* melt-quenched amorphous Te-S-As (33 at.% S and 21 at.% As, balance Te): ML-r²SCAN+rVV10 (remark: a learned potential made the glass) energy of formation 0.1 eV per atom